Machine-learning estimates, not calculations

We ran ML-predicted HSE06 on interstitial K next to interstitial Na in alpha-quartz SiO2 in P3221 and found that its binding energy of the complex (> 0 is attractive) for K_i^{-1} + Na_i^{+1} ⇌ (K_i-Na_i)^{0} is 1.94 eV.
When N_i–Sn_Zr in monoclinic zirconium dioxide in No. 14 is calculated with ML-HSE06 (remark: shallow levels aren't counted), the trap level Et − Ev (+1/+2) is 2.03 eV.